Estimates for ideal, clean interfaces

| formula | functional | remark | work per unit area to separate the interface into two free surfaces [J/m^2] |
|---|---|---|---|
| PdCoO$_2$ (0001)/KYS$_2$ (0001) | ML-predicted r²SCAN+rVV10 | this method failed a lab check: work of separation | 1.06 |
| trigonal GeO$_2$ (10$\bar{1}$0)/ZnSnF$_6$ (01$\bar{1}$2) | ML-predicted r²SCAN+rVV10 | - | 1.81 |
| Pb (100)/ScAl$_3$C$_3$ (10$\bar{1}$0) | ML-predicted r²SCAN+rVV10 | this method failed a lab check: work of separation | 0.75 |
| Pt (111)/Cu$_2$MgSiS$_4$ (010) | ML-predicted r²SCAN+rVV10 | this method failed a lab check: work of separation | 1.36 |
| R-3 Pd20Te7(11-20) on P4/mbm Hf3Ge2(100) | ML-predicted r²SCAN+rVV10 | - | 3.79 |
| VIr$_3$ (110)/CoAl (110) | ML-predicted r²SCAN+rVV10 | - | 5.11 |
| hexagonal La (0001)/TlBr (110) | ML-predicted r²SCAN+rVV10 | this method failed a lab check: work of separation | 1.21 |
| B (01$\bar{1}$2)/KI (100) | ML-predicted r²SCAN+rVV10 | - | 0.53 |
| RuAl (100)/CuAl (001) | ML-predicted r²SCAN+rVV10 | - | 4.68 |
| ScAlN$_2$ (100) [wurtzite (11-20)]/TlSbTe$_2$ (11$\bar{2}$0) | ML-predicted r²SCAN+rVV10 | - | 0.82 |
| Pd$_4$S (001)/Mn$_3$Ga (001) | ML-predicted r²SCAN+rVV10 | - | 4.24 |
| Pd (111)/AgGaSe$_2$ (101) | ML-predicted r²SCAN+rVV10 | this method failed a lab check: work of separation | 1.85 |